According to ML-r²SCAN+rVV10 with HSE06 band edges, a film of Ta3B2 (100) on ScAl3C3 (0001) (remark: this method failed a lab check) has an n-type SBH of 0.35 eV. According to ML-r²SCAN+rVV10 with HSE06 band edges, Fm-3m Ir(111) on P4/nbm BaAl2Te4(100) (remark: this method failed a lab check) has an n-type SBH of 0.75 eV. At the ML-r²SCAN+rVV10 with HSE06 band edges level, a film of Ta2GaC (0001) on BiOBr (001) (remark: this method failed a lab check) shows an n-type SBH of -0.49 eV. At the ML-r²SCAN+rVV10 with HSE06 band edges level, Cmcm ScSi(111) on Pnma YScO3(001) (remark: this method failed a lab check) shows an n-type SBH of 2.54 eV. At the ML-r²SCAN+rVV10 with HSE06 band edges level, a film of CoSi2 (110) on K2Se (111) (remark: this method failed a lab check) shows an n-type SBH of 2.45 eV. According to ML-r²SCAN+rVV10 with HSE06 band edges, I41md TaP(103) on I4/mmm Ba4Sb2O(001) (remark: this method failed a lab check) has an n-type SBH of 0.53 eV. According to ML-r²SCAN+rVV10 with HSE06 band edges, a film of CrSb (10-10) on BaS (100) (remark: this method failed a lab check) has an n-type SBH of 1.40 eV. According to ML-r²SCAN+rVV10 with HSE06 band edges, a film of Hf (0001) on ZnGa2S4 (100) (remark: this method failed a lab check) has an n-type SBH of 1.50 eV. At the ML-r²SCAN+rVV10 with HSE06 band edges level, a film of hexagonal La (0001) on NaCl (100) (remark: this method failed a lab check) shows an n-type SBH of 1.15 eV. At the ML-r²SCAN+rVV10 with HSE06 band edges level, C2/c Cu6Sn5(001) on Pnma Ca2Si(001) (remark: this method failed a lab check) shows an n-type SBH of 0.54 eV. According to ML-r²SCAN+rVV10 with HSE06 band edges, Fm-3m Al(100) on R-3c LaAlO3(0001) (remark: this method failed a lab check) has an n-type SBH of 0.80 eV. At the ML-r²SCAN+rVV10 with HSE06 band edges level, a film of Cu (110) on BiFeO3 (11-20) (remark: this method failed a lab check) shows an n-type SBH of 1.16 eV. At the ML-r²SCAN+rVV10 with HSE06 band edges level, P63/mmc Ti(0001) on R-3m Bi2Te3(0001) (remark: this method failed a lab check) shows an n-type SBH of -0.65 eV. According to ML-r²SCAN+rVV10 with HSE06 band edges, a film of hexagonal Co (10-11) on Li3As (0001) (remark: this method failed a lab check) has an n-type SBH of -0.11 eV. At the ML-r²SCAN+rVV10 with HSE06 band edges level, a film of WN (0001) on MgTe2 (100) (remark: this method failed a lab check) shows an n-type SBH of 1.05 eV. According to ML-r²SCAN+rVV10 with HSE06 band edges, a film of CoGa (110) on triclinic HfZrO4 (001) [baddeleyite (001)] (remark: this method failed a lab check) has an n-type SBH of 1.55 eV.